Estimates, from a fitted model

For each compound: ML-estimated Poisson's ratio; ML-estimated formation enthalpy [eV/atom]
Ti3NiC2 0.26, -0.76
W$_2$N 0.32, -0.18
F$_2$ 0.27, -0.22
SrEu2ZnO5 0.28, -3.01
BrCl$_3$ 0.27, -0.15
Ca$_{0.41}$Y$_{0.59}$CrO$_3$ [Pnma, No. 62] 0.26, -3.05
Mg$_{2.99}$Y$_{0.01}$Ga$_{1.73}$Bi$_{0.27}$ 0.28, -0.21
Zn$_3$As$_2$S$_2$ 0.28, -0.60